Wherever a method is named below, the value is a machine-learned estimate of what it would give, not a calculation or measurement. Some random noise has been added.

Using ML-predicted HSE06, we find that the pair dissociation energy (energy needed to split the neutral pair into isolated neutral defects) for substitutional P on the Zn site as a nearest neighbour of the H-on-Te substitution in zinc-blende ZnTe is about 2.17 eV.
Next is the W_i defect sitting between the amorphous Si0.9Ge0.1O2 film and the Si(001) surface (remark: an idealized interface; a learned potential made the glass), where ML-predicted r2SCAN puts the segregation energy (dopant energy at the best interface site minus that inside the semiconductor) at 0.1 eV.
Entry for N at a site normally held by Ge at the interface between Sb and Ge(001) (remark: an idealized interface): ML-predicted r2SCAN segregation energy (final minus initial energy as the dopant leaves the semiconductor interior for the best interface site) = -1.6 eV.
For a cluster of one N substituted next to a vacancy in Ge with an extra Cl atom between lattice sites attached, the ML-predicted HSE06 interstitial binding energy (relative to the existing neutral cluster and a distant neutral interstitial, positive if bound) is about 3.28 eV.
If ML-predicted r2SCAN is used for an extra Cl atom between lattice sites sitting between the Ni2Ge (Co2Si type) film and the Ge(110) surface (remark: an idealized interface), the resulting interface segregation energy (lowest-energy interface site minus semiconductor bulk site) is -2.8 eV.
At the ML-predicted HSE06 level, the trap binding energy (last interstitial only, all species neutral, positive if trapped) for the defect in Ge made by adding the Nb_i defect to a cluster of four Bi substituted next to a vacancy is about 0.84 eV.
For the binding energy (cost of moving the two defects far apart, all species neutral) of interstitial Ti adjacent to substitutional Si on the O site in θ-Al2O3, ML-predicted HSE06 yields 4.2 eV.
If you need the relaxed adhesion energy (work per area to split the interface, minimized over which surface keeps the impurity) for the interface between TiN(001) and MoSi2(001) (molybdenum disilicide structure) containing a sheet density of 4.9e14 C atoms per cm² (remark: this method has passed no lab check, and failed one on pairs that react), ML-predicted r2SCAN+rVV10 gives 2.1 J/m2.
Property: segregation energy (minimum dopant energy over interface sites minus its energy within the semiconductor); system: the Ga-on-Ge substitution sitting between the Ni2Si film and the Ge(110) surface (remark: an idealized interface); ML-predicted r2SCAN value: -0.61 eV.
Here the binding energy (separated minus paired, all defects neutral) for a defect pair in zinc-blende GaP with the Al_i defect next to Se occupying one P site is given by ML-predicted HSE06 as -0.4 eV.
With the ML-predicted r2SCAN functional, the segregation energy (final minus initial energy as the dopant leaves the semiconductor interior for the best interface site) for S occupying one Si site in the interfacial region of YGa6/Si(001) (remark: an idealized interface) works out to -2.2 eV.
Result for Sb occupying one Si site at the boundary between Si(001) and a film of RhGa (remark: an idealized interface), ML-predicted r2SCAN level, best-site segregation energy (interface minus semiconductor interior): -0.5 eV.
ML-predicted r2SCAN predicts the relaxed film-substrate work of separation for the CuAu(101)/LiF(001) (rock salt structure) stack with 3.8 Cr atoms per square nanometre between the layers (remark: not checked against measurements) to be 0.64 J/m2.
What does ML-predicted HSE06 give for the binding energy (drop in energy from two distant neutral defects to one neutral pair) of one N atom in place of a host O atom and the Bi_O substitutional defect on neighbouring sites in InGaZnO4? 0.7 eV.
The ML-predicted r2SCAN+rVV10 relaxed interfacial work of separation for Co(0001)/wurtzite-type AlN(10-10) with 4.1 atoms/nm² of Mn between film and substrate (remark: this method failed its lab check) is about 2.4 J/m².
ML-predicted r2SCAN impurity-modified work of separation for the interface between In(101) and ZrC(110) (rock salt structure) containing F impurities at 6.4e14 cm⁻² (remark: not checked against measurements): 1.6 J/m2.
In ML-predicted r2SCAN+rVV10, the relaxed adhesion energy (work per area to split the interface, minimized over which surface keeps the impurity) associated with Ag(111) on Ti-ended Mn5Si3-type Ti5Si3(10-11) with 0.47 ML of C between them (remark: this method has passed no lab check, and failed one on pairs that react) is 1.45 J/m2.
